Estimates only: a machine-learned model predicted what each named method would give, and no value below is a calculation or measurement. Some random noise has been added.

Using surrogate HSE06, we find that the pair binding energy (energy of the isolated neutral defects minus that of the neutral pair) for an interstitial Ta atom immediately neighbouring Mg on the B sublattice in cubic BN is 5.8 eV.
For Cr(110)/TaN(001) (rock salt structure) with 1.4e15 atoms/cm² of S between film and substrate (remark: not checked against measurements), the relaxed separation energy per unit area at the surrogate r2SCAN level of theory is 0.7 J/m².
For the neutral binding energy (referenced to the two isolated neutral defects, positive if pairing is favoured) for the As_In substitutional defect in the first coordination shell of Au substituting for In in InP (F-43m), the surrogate HSE06 value is 1.4 eV.
Surrogate HSE06 predicts the pair binding energy for the Sb_S substitutional defect with a vacant S site as its nearest neighbour in monolayer WS2 (remark: all defects neutral) to be 1.0 eV.
Within surrogate r2SCAN, the energy of segregation (dopant at the optimal interface site minus dopant in the semiconductor) for substitutional Ga on the Ge site at the interface between Y and Ge(111) (remark: an idealized interface) comes to -0.76 eV.
What does surrogate HSE06 give for the pairwise binding energy of a single Sr atom replacing Hf next to Bi on the Hf sublattice in HfSiO4 (I41/amd) (remark: all defects neutral)? 4.9 eV.
The entry for interstitial Fe paired with one N atom in place of a host Se atom at nearest-neighbour distance in bulk 2H-WSe2 records the surrogate HSE06 pair binding strength (energy by which the neutral pair lies below its separate neutral constituents) as 2.1 eV.
We consider one Zn atom in an interstitial position trapped by a dopant-vacancy complex of composition InV in silicon, for which the surrogate HSE06 incremental binding energy (separate cluster and interstitial minus the combined complex, all neutral) is about 3.8 eV.
If you need the best-site segregation energy for substitutional Te on the Ge site at the Ge(111) face beneath a layer of Sn (white tin) (remark: an idealized interface), surrogate r2SCAN gives about -1.68 eV.
Surrogate r2SCAN predicts the work of separation after relaxation for HfO2(-111) (baddeleyite structure) coated with Rh(001), with 13.7 atoms of H per square nanometre at the boundary (remark: not checked against measurements) to be 0.4 J/m².
The surrogate r2SCAN+rVV10 functional places the separation energy per unit area (after relaxation, impurity kept on the side that minimizes the energy) for an overlayer of Ru(0001) on Pd-ended PdCoO2(0001) (delafossite structure) with 4.2 atoms/nm² of F at the buried interface (remark: this method has passed no lab check, and failed one on pairs that react) at 3.1 J/m².
We consider Al substituting for Ge where ZrSi meets Ge(001) (remark: an idealized interface), for which the surrogate r2SCAN dopant segregation energy is -0.6 eV.
